Learned estimates of DFT results for real and hypothetical materials (not first-principles results)

ML-r2SCAN run on platinum sulfide (PtS) (P6₃/mmc) finished: width of hyperbolic range = 0.00 eV
ML-r2SCAN run on yttrium gold antimonide (YAu₂Sb) (I4/mmm) finished: width of hyperbolic range = 0.00 eV
ML-r2SCAN run on Ti₄AuC₂Bi (P6̄m2) finished: width of hyperbolic range = 0.00 eV
ML-r2SCAN run on Sc2Al27Cu9Mo10Ru3 (R3m) finished: width of hyperbolic range = 0.00 eV
ML-r2SCAN run on Ni5GeSb (P4/mmm) finished: width of hyperbolic range = 0.00 eV
ML-r2SCAN run on Y-Sc-Mg compound YSc₂Mg₆ (P6/mmm) finished: width of hyperbolic range = 0.00 eV
ML-r2SCAN run on Y-Ba-Pt-Al compound YBaPt₂Al₂ (P3̄m1) finished: width of hyperbolic range = 0.00 eV
ML-r2SCAN run on AlZn₃Cu₉Pd₁₆Au₃ (Pm) finished: width of hyperbolic range = 0.00 eV
ML-r2SCAN run on zirconium titanium molybdenum nitride (ZrTi₈Mo₆N₁₅) (P2/m) finished: width of hyperbolic range = 0.00 eV
ML-r2SCAN run on Ti-Ni-Sn compound TiNi₆Sn₆ (P6/mmm) finished: width of hyperbolic range = 0.00 eV
ML-r2SCAN run on Fe2Ir4GaNi (P4/mmm) finished: width of hyperbolic range = 0.00 eV
ML-r2SCAN run on Mg-Cu-Cr compound Mg₄CuCr₂ (I4/mmm) finished: width of hyperbolic range = 0.00 eV
ML-r2SCAN run on Mg4In2CFe (Pnna) finished: width of hyperbolic range = 0.00 eV
ML-r2SCAN run on gold indium antimonide (Au₂InSb) (P4/mmm) finished: width of hyperbolic range = 0.00 eV
ML-r2SCAN run on NiPd6Ir5 (Cmmm) finished: width of hyperbolic range = 0.00 eV
ML-r2SCAN run on Sc-Ru-Ni compound ScRuNi₅ (P4/mmm) finished: width of hyperbolic range = 0.00 eV
ML-r2SCAN run on Zn₂Ga₃Co₂Mo₃P₂ (R3m) finished: width of hyperbolic range = 0.00 eV
ML-r2SCAN run on Mg-Ir-Au compound Mg₂IrAu (P4/mmm) finished: width of hyperbolic range = 0.00 eV
ML-r2SCAN run on Sr₂Zn₂NiSn₆Ru₃ (P6̄2m) finished: width of hyperbolic range = 0.00 eV
ML-r2SCAN run on HfScGe (P63/mmc) finished: width of hyperbolic range = 0.00 eV
ML-r2SCAN run on HfThAlCo2Si2 (Cmcm) finished: width of hyperbolic range = 0.00 eV
ML-r2SCAN run on Ba2Pt4Rh (C2/m) finished: width of hyperbolic range = 0.00 eV
ML-r2SCAN run on Y₆C₂CuGe₃ (C2/m) finished: width of hyperbolic range = 0.00 eV
ML-r2SCAN run on ordered W₀.₉₃₇₅Mo₀.₀₆₂₅B (C2) finished: width of hyperbolic range = 0.00 eV
ML-r2SCAN run on magnesium lanthanum antimonide (Mg₆La₂Sb) (Immm) finished: width of hyperbolic range = 0.00 eV
ML-r2SCAN run on MoPd2Pt4W (C2/m) finished: width of hyperbolic range = 0.00 eV
ML-r2SCAN run on Ti12Ga3Si (Pmmm) finished: width of hyperbolic range = 0.00 eV
ML-r2SCAN run on SiPtIn (P31m) finished: width of hyperbolic range = 0.00 eV
ML-r2SCAN run on Mg-Cr-Rh compound Mg₂CrRh₉ (P4/mmm) finished: width of hyperbolic range = 0.00 eV
ML-r2SCAN run on Y₃TiZn₁₂Fe₅Co (P4/mmm) finished: width of hyperbolic range = 0.00 eV
ML-r2SCAN run on Sc-Pd-Zn compound Sc₆PdZn₅ (Cmmm) finished: width of hyperbolic range = 0.00 eV
ML-r2SCAN run on Zn11Ga4Fe3Co2 (P4/n) finished: width of hyperbolic range = 0.00 eV